Rough figures, taken from calculations and perturbed at random

Within approximate HSE06, a defect pair of P-site N and a vacancy on the Ga sublattice in GaP (remark: N_P–v_Ga can rearrange into a lower defect; v_Ga can rearrange into a lower defect) is found to have a complex binding energy for N_P⁰ + V_Ga²⁻ -> (N_P–V_Ga)²⁻ (positive means attraction) of 0.53 eV.

A defect pair of a P antisite on the In site and In-site Sn in InP was studied in approximate HSE06, where its complex binding energy for neutral pair from neutral constituents (positive means attraction) equals 0.18 eV.

Within approximate HSE06, F on O's site next to Mg on Hf's site in HfZrO4 (Pc) (an ordered alloy) is found to have a complex binding energy for F_O¹⁺ + Mg_Hf²⁻ -> (F_O–Mg_Hf)¹⁻ (positive means attraction) of 1.06 eV.

Within approximate HSE06, a defect pair of O-site F and Sn-site Ga in α-SnO is found to have a complex binding energy for F_O¹⁺ + Ga_Sn¹⁻ -> (F_O–Ga_Sn)⁰ (positive means attraction) of 0.52 eV.